ML estimates for possibly hypothetical materials

Calculations on In3 Se6 Y1 (#11) with ML-r2SCAN+rVV10 yield a predicted bandgap energy of 0.71 eV.